| crystal | theory | remark | work of separation [J/m²] |
|---|---|---|---|
| GeOCl homobilayer | ML-r²SCAN+rVV10 | this method failed a lab check | 0.211 |
| bilayer Li2Hf(OH)6 | ML-r²SCAN+rVV10 | this method failed a lab check | 0.504 |
| CoBr<sub>3</sub> homobilayer | ML-r²SCAN+rVV10 | this method failed a lab check | 0.224 |
| SnPTe<sub>3</sub> homobilayer | ML-r²SCAN+rVV10 | this method failed a lab check | 0.305 |
| bilayer NbRuTe4 | ML-r²SCAN+rVV10 | this method failed a lab check | 0.372 |
| NiGaS<sub>3</sub> homobilayer | ML-r²SCAN+rVV10 | this method failed a lab check | 0.335 |
| bilayer NbO2Br | ML-r²SCAN+rVV10 | this method failed a lab check | 0.251 |
| bilayer Nb2Se3 | ML-r²SCAN+rVV10 | this method failed a lab check | 0.373 |